# Machine-learning estimates for real and hypothetical materials (not calculations)

ML-r²SCAN+rVV10 run on Cu2CdGeTe2Se2 (C2) finished: lattice contribution to the thermal conductivity at room temperature (directional average, single isotope per element, r2SCAN + BTE) = 4 W/(m·K)
ML-r2SCAN run on Cu2GaSP7 (P-1) finished: lattice contribution to the thermal conductivity at room temperature (directional average, single isotope per element, r2SCAN + BTE) = 4 W/(m·K)
ML-r2SCAN run on HfGeCN4 (Cmcm), 300 K finished: lattice thermal conductivity κl in the absence of isotopic disorder = 8 W/(m·K)
ML-r²SCAN+rVV10 run on ordered Mg3As1.5P0.5 (P3m1), temperature: 300 finished: lattice contribution to the thermal conductivity at room temperature (directional average, single isotope per element, r2SCAN + BTE) = 1.6 W/(m·K)
ML-r2SCAN run on BaAu3GaS4 (P-1), temperature: 300 finished: lattice contribution to the thermal conductivity at room temperature (directional average, single isotope per element, r2SCAN + BTE) = 0.8 W/(m·K)
ML-r²SCAN+rVV10 run on BaSn3O6 (Cc), at 300 K finished: lattice thermal conductivity κl in the absence of isotopic disorder = 4 W/(m·K)
ML-r2SCAN run on PbRuO4 (lead ruthenium oxide) (Pbcn), 300 K finished: lattice thermal conductivity κl in the absence of isotopic disorder = 2.1 W/(m·K)
ML-r2SCAN run on La17Sc8CuSbO40 (P4mm) finished: lattice contribution to the thermal conductivity at room temperature (directional average, single isotope per element, r2SCAN + BTE) = 2.7 W/(m·K)
ML-r2SCAN run on BaSr2Zn3Si3O12 (P1), temperature: 300 finished: lattice contribution to the thermal conductivity at room temperature (directional average, single isotope per element, r2SCAN + BTE) = 1.8 W/(m·K)
ML-r2SCAN run on Ba3La2Sb4 (P212121) finished: lattice contribution to the thermal conductivity at room temperature (directional average, single isotope per element, r2SCAN + BTE) = 1.0 W/(m·K)
ML-r2SCAN run on LaScO3 (lanthanum scandium oxide) (P-3m1), 300 K finished: lattice thermal conductivity κl in the absence of isotopic disorder = 4 W/(m·K)
ML-r²SCAN+rVV10 run on Sr3Zr2O7 (strontium zirconium oxide) (I4/mmm) finished: lattice contribution to the thermal conductivity at room temperature (directional average, single isotope per element, r2SCAN + BTE) = 2.4 W/(m·K)
ML-r²SCAN+rVV10 run on ordered Sn0.5Ge0.5S (C2), 300 K finished: lattice thermal conductivity κl in the absence of isotopic disorder = 1.6 W/(m·K)
ML-r2SCAN run on La4CuAl3O12 (lanthanum copper aluminum oxide) (C2/c), temperature: 300 finished: lattice contribution to the thermal conductivity at room temperature (directional average, single isotope per element, r2SCAN + BTE) = 4 W/(m·K)
ML-r²SCAN+rVV10 run on Zr3Cl8F4 (Pc), 300 K finished: lattice thermal conductivity κl in the absence of isotopic disorder = 0.9 W/(m·K)
ML-r²SCAN+U run on CaLaNiTaO6 (P-1), 300 K finished: lattice thermal conductivity κl in the absence of isotopic disorder = 4 W/(m·K)